Surrogate-model predictions

InGaZnO4 (IGZO) in P2/m, vacancy–Mn defect pair (V_O–Mn_Ga), alloy with ordered site occupancy / ML-DFT-HSE06 / association energy (positive if bound) for (Mn_Ga–V_O)^{×} from Mn_Ga^{×} + V_O^{×}: 0.04 eV
diamond-cubic Ge in Fd-3m, Bi on Ge's site next to interstitial Na / ML-DFT-HSE06 / association energy (positive if bound) for (Bi_Ge–Na_i)^{×} from Bi_Ge^{•} + Na_i^{•} + 2 e⁻: 0.08 eV
diamond-cubic silicon in Fd-3m, vacancy-mediated I diffusion on the Si sublattice, 1+ charge state / surrogate DFT-r2SCAN / migration barrier: 1.83 eV
gallium antimonide-I, Ta–K defect pair (Ta_Ga–K_Ga) / surrogate DFT-HSE06 / association energy (positive if bound) for neutral defects: 0.16 eV